Surrogate-model predictions

## HfZrO4 (space group Pc), Li on Zr's site next to Na on Hf's site, an ordered alloy
ML-estimated HSE06 results
pairing energy for (Li_Zr-Na_Hf)⁻ from Li_Zr⁰ + Na_Hf⁻ (energy released on pairing): 1.47 eV

## hexagonal BN, Sr substituting for B neighboring interstitial K (Sr_B–K_i)
ML-predicted HSE06 results
pairing energy for neutral pair from neutral constituents (energy released on pairing): 5.4 eV

## anatase (TiO2), Nb substituting for Ti neighboring interstitial vanadium
estimated HSE06 results
pairing energy for (Nb_Ti-vanadium_i)⁴⁺ from Nb_Ti⁺ + vanadium_i³⁺ (energy released on pairing): -0.21 eV

## 4H-SiC (space group P63mc), Cl on C's site next to N on C's site
ML-estimated HSE06 results
pairing energy for (Cl_C-N_C)⁰ from Cl_C⁻ + N_C⁺ (energy released on pairing): 0.79 eV

## cubic Y2O3, Lu substituting for Y neighboring S substituting for O (Lu_Y–S_O)
surrogate HSE06 results
pairing energy for (Lu_Y-S_O)⁻ from Lu_Y⁰ + S_O⁻ (energy released on pairing): 0.33 eV

## corundum (Al2O3), Ta substituting for Al neighboring interstitial Na (Ta_Al–Na_i)
surrogate HSE06 results
pairing energy for (Ta_Al-Na_i)²⁺ from Ta_Al⁺ + Na_i⁺ (energy released on pairing): -0.23 eV

## monoclinic HfO2, Na substituting for Hf neighboring Sr substituting for Hf (Na_Hf–Sr_Hf)
ML-predicted HSE06 results
pairing energy for Fermi level in the middle of the gap (energy released on pairing): -1.05 eV

## zinc-blende Si0.5Ge0.5, S substituting for Ge neighboring Zn substituting for Si (S_Ge–Zn_Si), ordered arrangement of the alloy atoms
ML-HSE06 results
pairing energy for neutral pair from neutral constituents (energy released on pairing): 3.09 eV

## alpha-GaN, interstitial Li neighboring interstitial N (Li_i–N_i)
estimated HSE06 results
pairing energy for (Li_i-N_i)⁰ from Li_i⁺ + N_i⁻ (energy released on pairing): 1.4 eV

## alpha-quartz SiO2 (space group P3221), Ge on Si's site next to interstitial Li
ML-predicted HSE06 results
pairing energy for neutral pair from neutral constituents (energy released on pairing): 1.8 eV

## InGaZnO4 (space group No. 10), Al substituting for Zn neighboring interstitial Na (Al_Zn–Na_i), ordered arrangement of the alloy atoms
ML-predicted HSE06 results
pairing energy for (Al_Zn-Na_i)²⁺ from Al_Zn⁺ + Na_i⁺ (energy released on pairing): -0.39 eV

## cubic diamond (C), P on a lattice site neighboring interstitial K (P_C–K_i)
ML-HSE06 results
pairing energy for (P_C-K_i)²⁺ from P_C⁺ + K_i⁺ (energy released on pairing): -1.4 eV